Machine-learning estimates, not calculations

compound; theory; interface separation energy [J m⁻²]
orthorhombic V3B4(001) on top of cubic CoSi2(110); surrogate r2SCAN+rVV10; 4.47
bcc Na(110) on top of rhombohedral NiS(11-20); surrogate r2SCAN+rVV10; 1.88